Output of a DFT surrogate (not calculations).

Within an ML model of the study of a defect (r²SCAN, against HSE06's band edges, with one trapped carrier's self-interaction removed), vanadium at the Ge position in BeGeN<sub>2</sub> [Pmc2<sub>1</sub>] (remark: further charges may be stable) is found to have a defect formation energy E<sub>f</sub> (E<sub>F</sub> at midgap, most favorable chemical potentials) of 1.43 eV.
Si0.6875Ge0.3125/GaAs0.75P0.25 on AlAs0.875Sb0.125(001) was studied in ML-HSE06 with spin–orbit coupling (remark: this method failed a lab check), where its conduction-band offset (GaAs<sub>0.75</sub>P<sub>0.25</sub> minus Si<sub>0.6875</sub>Ge<sub>0.3125</sub>) equals 0.52 eV.
HoLuO<sub>2</sub>S [P3m1] was studied in ML-DFT-r2SCAN, where its K<sub>0</sub> equals 137 GPa.
YNi on BeTe(001) was studied in ML-DFT-r2SCAN, where its specific interfacial energy equals -0.75 J/m^2.
Within ML-DFT-r2SCAN, Lu3Ga2Se3I3F6 [P4/nmm] is found to have a hole effective mass m<sub>p</sub>* of 0.84 m0.
C10H18O2 [P21] was studied in ML-r²SCAN+rVV10, where its electron effective mass m* equals 4.9 m0.
Within ML-DFT-HSE06, amorphous Mg53Si38La9 oxynitride with 8% N (remark: a learned potential made the glass) is found to have an estimated bandgap with tail states of 4.65 eV.
Within ML-DFT-r2SCAN, a dilute Mg solute in bcc Nb is found to have an enthalpy of dissolution of the solute from its elemental form of 0.73 eV.